Machine-learning estimates:

[ML-r²SCAN+rVV10 with HSE06 band edges] In(101)/ThO₂(110): ΦBn = 2.46 eV
[ML-r²SCAN+rVV10] bilayer GaGeTe3 (remark: this method failed a lab check): work of adhesion = 0.274 J/m2
[ML-r²SCAN+rVV10] amorphous La45Hf40Zr15 oxynitride with 12% N (remark: a learned potential made the glass): energy of formation ΔEf = -3.48 eV per atom
[ML-DFT (r2SCAN)] amorphous SiO₂/HfO₂ interface modified by an oxide layer of 75 at.% Y and 25 at.% Sc on a cation basis (remark: a learned potential made the glass; this method failed a lab check; the HfO2 is largely crystalline): Vth shift = -0.332 V
[ML-DFT (r2SCAN)] Ag₃PS₄ (#121) (remark: without LO-TO splitting): highest optical phonon frequency at Γ = 493 cm-1
[ML-DFT (r2SCAN)] NaGa2HfSiN5 (Pm), (010) surface: E_surf = 1.47 J/m2
[ML-HSE06 on a learned potential's paths] Ga₂O₃ (#147), O vacancy (V_O) diffusion, ion charge: -2, path: the easiest: migration energy = 1.15 eV
[ML-DFT (r2SCAN)] Sc₉Co₉Ge₂AsP₆ (#11): shear modulus = 94 GPa
[ML-DFT (r2SCAN)] Tb2CAl4Ga2 (I4/mmm), (114) surface: E_surf = 1.20 J/m2
[ML-r²SCAN+rVV10 on a learned potential's paths] CsBeNbSe₄ (#82), Se vacancy (V_Se) diffusion, ion charge: -2, path: the easiest: migration energy = 0.97 eV
[ML-r²SCAN+rVV10] Ba₄CeAlWO₁₁ (#4): heat of formation = -3.14 eV per atom
[ML-r²SCAN+rVV10 with HSE06 band edges] Zn(0001)/BeO(11−20): ΦBn = 4.62 eV